Estimates for ideal, clean interfaces

LaLuO3(100) (Pnma) with a VH2(110) (Fm-3m) overlayer
functional: ML-r²SCAN+rVV10
remark: this method failed a lab check: work of separation
W_sep: 1.9 J/m^2